formula  symmetry  system  functional  remark  result
amorphous Si51Nb21N14Cr14 oxide  -  -  ML-r2SCAN with HSE06's shift  a learned potential made the glass; this method failed a lab check  estimated Tauc gap 4.26 eV
tetragonal Mg5PdAg4  P4/mmm  (110)-oriented surface  ML-DFT-r2SCAN  -  surface energy 0.97 J/m2
amorphous SiO2/HfO2 with an oxide layer of 50% Bi and 50% Mo  -  -  ML-DFT-r2SCAN  a learned potential made the glass; this method failed a lab check; the HfO2 is largely crystalline  threshold shift -0.491 V
rhombohedral YSc3C3  R3c  substitutional silicon impurity at the yttrium site (SiY)  ML-r2SCAN with HSE06 band edges  further charges may be stable  transition level above valence band (+1/0) 0.93 eV
orthorhombic BaBr2·H2O  Pnma  -  ML-DFT-r2SCAN  -  electronic permittivity 3.12
cubic trilithium arsenide  Fm-3m  -  ML-DFT-HSE06  -  electronic permittivity 7.56
ML BiOI on an Au(111) electrode  -  -  ML-r2SCAN+rVV10  -  unrelaxed work of separation 0.43 J/m²
amorphous Ti58Ta22Zn20 oxide  -  -  ML-r2SCAN with HSE06's shift  a learned potential made the glass; this method failed a lab check  estimated Tauc gap 4.15 eV
Sc2BiN  P63/mmc  -  ML-DFT-r2SCAN  -  resistivity at 300 K 25.3 μΩ cm
C  P63/mmc  dilute O solute on C's site  ML-r2SCAN+rVV10  -  heat of solution from its element 3.23 eV
tetragonal BeSiSb2  I-42d  (110)-oriented surface, from the bulk band edges  ML-DFT-HSE06  -  ionization potential 4.96 eV
tetragonal ZnN2  P4_32_12  (101)-oriented surface, from the bulk band edges  ML-DFT-r2SCAN  -  ionization potential 5.77 eV
amorphous Al0.55Hf0.27Ti0.18O1.72  -  -  ML-r2SCAN with HSE06's shift  a learned potential made the glass; this method failed a lab check  estimated Tauc gap 4.35 eV
amorphous Se0.38Ge0.21As0.2Te0.15Si0.06  -  -  ML-DFT-HSE06  a learned potential made the glass  estimated gap without tail states 1.82 eV
Fe5Ge3  P63/mcm  (0001) surface  ML-RPBE  -  adsorption energy of N by RPBE 0.38 eV
orthorhombic Au2SiSeS2  Imm2  silicon vacancy (VSi)  ML-DFT-HSE06  further charges may be stable  transition level above valence band (0/-1) 0.62 eV
Al0.8125Ga0.1875As/Al0.0625Ga0.9375As0.5625P0.4375 on Ge(110)  -  -  ML-HSE06+SOC  this method failed a lab check  hole barrier from the first layer into the second -0.29 eV
Cs2K4Cu2O5  C2/m  -  ML-DFT-HSE06  -  estimated band gap 2.65 eV
hexagonal Ba2SrC6F5  P6_3/mmc  -  ML-DFT-r2SCAN  -  plasma frequency 3.20 eV
orthorhombic Sr2Zn2Mg  Immm  (001)-oriented surface  ML-DFT-r2SCAN  -  surface energy 0.52 J/m2
amorphous In0.77Te0.13Hf0.1  -  -  ML-r2SCAN+rVV10  a learned potential made the glass  Young's modulus 42.3 GPa
I4/mcm Nb5Si3(110) on Cc Cu2SiSe3(010)  -  -  ML-r2SCAN+rVV10  this method failed a lab check  work of separation 2.70 J/m²
orthorhombic Pd13Pt3  Amm2  (111)-oriented surface  an ML model of the study of adsorption in HSE06 (starting from r2SCAN's structures)  -  adsorption energy of CO by HSE06 -2.10 eV
β-Al0.5In0.25Ga1.25O3/β-Al1.5Ga0.5O3 on β-Al1.5Ga0.5O3(−201)  -  -  an ML model of a dielectric-dependent hybrid+SOC  this method failed a lab check  electron barrier from the first layer into the second 1.12 eV